Estimates for ideal, clean interfaces

crystal  functional  remark  result
tetragonal MgSiAs₂(100) covered by hexagonal MgB₂(0001)  surrogate r²SCAN+rVV10  this method failed a lab check: work of separation  work of separation (WoS) 2.08 J/m²
monoclinic TaON(100) covered by body-centered cubic Ta(100)  surrogate r²SCAN+rVV10  this method failed a lab check: work of separation  work of separation (WoS) 3 J/m²
rhombohedral RbTmS₂(101̄1) covered by tetragonal TiAl(001)  surrogate r²SCAN+rVV10  this method failed a lab check: work of separation  work of separation (WoS) 1.69 J/m²
hexagonal Mg(101̄0) covered by hexagonal Nb₄AlC₃(0001)  surrogate r²SCAN+rVV10  -  work of separation (WoS) 3.03 J/m²
rhombohedral As(0001) covered by pyrochlore Bi₂Ru₂O₇(111)  surrogate r²SCAN+rVV10  -  work of separation (WoS) 1.05 J/m²
tetragonal FeF₂(101) covered by hexagonal LiPd(0001)  surrogate r²SCAN+rVV10  this method failed a lab check: work of separation  work of separation (WoS) 2.54 J/m²
cubic SrTiO₃(100) covered by hexagonal TlInS₂(0001)  surrogate r²SCAN+rVV10  -  work of separation (WoS) 0.3 J/m²
rhombohedral KYS₂(0001) covered by cubic ZrC(100)  surrogate r²SCAN+rVV10  this method failed a lab check: work of separation  work of separation (WoS) 0.27 J/m²
hexagonal SrAgP(101̄0) covered by rhombohedral RbTbS₂(101̄4)  surrogate r²SCAN+rVV10  -  work of separation (WoS) 0.7 J/m²
Ta-terminated Ta₂N(101̄1) (ε-Fe2N structure) with a Co(0001) overlayer  surrogate r²SCAN+rVV10  this method has passed no lab check, and failed one on pairs that react  interfacial cleavage energy 4.65 J/m²
Pnma PtSi(101) on P63/mmc Nb2AlC(0001)  surrogate r²SCAN+rVV10  -  work of separation (WoS) 4.44 J/m²
I41/amd Mo2N(100) on P-3m1 SnSe2(0001)  surrogate r²SCAN+rVV10  this method failed a lab check: work of separation  work of separation (WoS) 1.78 J/m²
Ca-terminated CaTiO₃(010) (orthorhombic perovskite structure) with a Sn(100) overlayer  surrogate r²SCAN+rVV10  this method failed a lab check: a work of adhesion's change between two substrates  interfacial cleavage energy 0.53 J/m²
monoclinic BaBiO₃(001) covered by cubic Na₂S(111)  surrogate r²SCAN+rVV10  -  work of separation (WoS) 0.72 J/m²
tetragonal Mn₂Au(110) covered by cubic TiC(100)  surrogate r²SCAN+rVV10  -  work of separation (WoS) 2.31 J/m²
ferroelectric orthorhombic HfO₂(100) covered by rhombohedral PdCoO₂(0001)  surrogate r²SCAN+rVV10  this method failed a lab check: work of separation  work of separation (WoS) 2.24 J/m²
hexagonal ScB₂(112̄0) covered by tetragonal Nb₃Si(100)  surrogate r²SCAN+rVV10  -  work of separation (WoS) 4.45 J/m²
Co(0001) on TaC(110) (rock salt structure)  surrogate r²SCAN+rVV10  this method has passed no lab check, and failed one on pairs that react  interfacial cleavage energy 4.5 J/m²
Pnma BiF3(101) on P63mc CdS(10-10)  surrogate r²SCAN+rVV10  -  work of separation (WoS) 0.62 J/m²
trigonal CaMg₂Sb₂(0001) covered by hexagonal LaZn₅(0001)  surrogate r²SCAN+rVV10  this method failed a lab check: work of separation  work of separation (WoS) 1.33 J/m²
β-TeO₃(112̄0) covered by hexagonal VB₂(101̄1)  surrogate r²SCAN+rVV10  this method failed a lab check: work of separation  work of separation (WoS) 4.6 J/m²
face-centered cubic Pd(100) covered by monoclinic Nb₂Se(100)  surrogate r²SCAN+rVV10  -  work of separation (WoS) 3.21 J/m²
R-3 ZnPdF6(0001) on P-3m1 Tm2O2S(0001)  surrogate r²SCAN+rVV10  -  work of separation (WoS) 1.22 J/m²
tetragonal K₂MgH₄(001) covered by cubic LaTe(100)  surrogate r²SCAN+rVV10  this method failed a lab check: work of separation  work of separation (WoS) 0.35 J/m²